About these data: all values are estimated by a machine-learned model of the named method and are neither calculated nor measured. Some random noise has been added.

The table lists the surrogate DFT-HSE06 binding energy (positive if they attract) (between neutral defects) for the Ge_Si–Ru_i center in diamond cubic silicon (Fd-3m) as 0.04 eV.
The impurity-modified work of separation for the interface between Al(111) and Nb-terminated NbB₂(0001) containing Mg at a coverage of 0.44 ML (remark: this method has passed no lab check, and failed one on pairs that react), according to surrogate r²SCAN+rVV10, is 2.36 J/m2.
Note on a complex of an Au interstitial defect and a Fe interstitial defect in 3C-SiC: association energy for neutral pair from neutral constituents (positive means attraction) with surrogate DFT-HSE06 is 2.6 eV.
Note on the (B_{i}–Hf_{i}) defect complex in elemental silicon: complex binding energy for neutral pair from neutral constituents (positive means attraction) with surrogate DFT-HSE06 is 1.93 eV.
With exchange and correlation described by surrogate DFT-HSE06, the complex binding energy (positive if bound) for neutral defects for P on O's site next to interstitial Au in Cu2O (Pn-3m) is 1.4 eV.
We consider lithium at the hafnium position next to bromine at the oxygen position (Li(Hf)–Br(O)) in hafnium dioxide (HfO2) (Pca2_1, No. 29), for which the surrogate DFT-HSE06 binding energy (positive if they attract) (between neutral defects) is about 7.2 eV.
In this work, the trap binding energy (last interstitial only, all species neutral, positive if trapped) for the vacancy-dopant cluster As4V in diamond cubic Si (Fd-3m) with a single F interstitial attached at the surrogate DFT-HSE06 level is 0.53 eV.
System: a vacancy whose nearest neighbours include one P and two S in diamond cubic Si (Fd-3m); functional: surrogate DFT-HSE06; total binding energy (fully separated minus clustered, neutral charge states throughout): about 7.2 eV.
With the surrogate DFT-HSE06 functional, the binding energy (positive if they attract) (between neutral defects) for a Re–Na defect pair (Re_Ge–Na_i) in Ge (germanium) works out to 1.28 eV.
With the surrogate DFT-HSE06 functional, the pair binding energy (neutral defects, energy cost of separating the pair) for a F-on-S substitution adjacent to a Se-on-S substitution in 2H-tungsten disulphide (P6<sub>3</sub>/mmc) works out to -0.06 eV.
For the Ta_{Ge}–O_{i} pair in Ge, the surrogate DFT-HSE06 association energy (positive = bound) for neutral defects is about 2.3 eV.
Note on the Bi–Cu complex (Bi_C–Cuᵢ) in diamond (C): complex binding energy (neutral defects, energy cost of separating the pair) with surrogate DFT-HSE06 is about 0.82 eV.
Estimated work of adhesion (energy per area to part the interface into relaxed surfaces, leaving the impurity where the energy is lower) for Ag(001) bonded to V-terminated SrVO₃(001) with a sheet density of 8.2e14 O atoms per cm² in between (remark: this method has passed no lab check, and failed one on pairs that react) (surrogate r²SCAN+rVV10): about 1.7 J/m2.
The interfacial segregation energy (energy at the preferred interface site, taking the semiconductor interior as zero) that surrogate DFT-r2SCAN assigns to the Zr interstitial at the interface of Si(001) with an overlayer of TiCu (relaxed from COD 1524654) (remark: an idealized interface) is -2.9 eV.
This section concerns the Ti_i defect attached to a vacancy decorated with four Te on adjacent substitutional sites in silicon-I (remark: all defects neutral), whose incremental interstitial binding energy in surrogate DFT-HSE06 is about 0.0 eV.
[surrogate r²SCAN+rVV10] The impurity-modified work of separation for the interface between Ta(110) and tetragonal zirconia-structured ZrO₂(101) containing 10.3 atoms of C per square nanometre (remark: this method failed a lab check: a work of adhesion's change between two substrates) is 0.52 J/m2.
